Note: every value here is a machine-learned estimate of the named method's result; none was calculated or measured. Some random noise has been added.

Within the surrogate HSE06 approximation, the binding energy of the complex (neutral defects, positive if bound) for a P$_{Si}$-Ba$_{Si}$ pair in Si-I takes the value 2.14 eV.
The binding energy (positive if they attract) (between neutral defects) that surrogate HSE06 assigns to Nb on Ge's site next to Sn on Ge's site in zinc-blende SiGe (F-43m, an ordered alloy) is 0.2 eV.
For Cd on Ge's site next to P on Si's site in zinc-blende SiGe (F-43m, an ordered alloy), we find the surrogate HSE06 binding energy Eb (neutral defects, isolated defects minus complex) to be 1.80 eV.
Evaluating the pair binding energy for neutral defects (energy released on pairing) for the H(Ge)–O(i) complex in diamond-cubic Ge with surrogate HSE06 gives about 1.6 eV.
The surrogate HSE06 prediction for the binding energy of the complex (neutral defects, isolated defects minus complex) of Fe at the Si position next to a Li interstitial in zincblende SiGe (F-43m, an ordered alloy) is about 1.5 eV.
In surrogate HSE06, the interstitial trapping energy (energy before capture minus energy after, neutral charge states throughout) associated with the complex formed when the Li_i defect joins a complex of one vacancy and one Ge on adjoining lattice sites in Si is 2.0 eV.
In this work, the trap binding energy (last interstitial only, all species neutral, positive if trapped) for the defect in diamond cubic Si made by adding Ta at an interstitial site to the BV complex at the surrogate HSE06 level is 4.30 eV.
The surrogate HSE06 number for the interstitial trapping energy (energy before capture minus energy after, neutral charge states throughout) of a vacancy decorated with three As on adjacent substitutional sites in Ge after capturing one C atom in an interstitial position is 1.9 eV.
Here the complex binding energy (neutral pair from neutral constituents, energy released on pairing) for a vacancy of Ge next to interstitial Ag in diamond-cubic Ge (Fd-3m) is given by surrogate HSE06 as about 2.97 eV.
The entry for a Pd–Hf defect pair ($\mathrm{Pd_{i}}$–$\mathrm{Hf_{i}}$) in diamond cubic silicon records the surrogate HSE06 pair binding energy (neutral pair from neutral constituents, positive means attraction) as about 1.4 eV.
With exchange and correlation described by surrogate HSE06, the complex binding energy (positive means attraction) for neutral defects for Nb on Ge's site next to Ti on Ge's site in diamond-cubic Ge (Fd-3m) is 0.58 eV.
We consider an extra W atom between lattice sites added to a vacancy whose nearest neighbours include two Ga in diamond cubic Si, for which the surrogate HSE06 neutral-interstitial binding energy is 2.7 eV.
The surrogate HSE06 number for the binding energy (positive if they attract) (between neutral defects) of As on Si's site next to Ru on Si's site in zinc-blende SiGe (F-43m, an ordered alloy) is 1.7 eV.
Surrogate HSE06 interstitial-to-cluster binding energy for interstitial Zr added to a dopant-vacancy complex of composition Mg3V in diamond-cubic Ge (Fd-3m) (remark: all defects neutral): 2.21 eV.
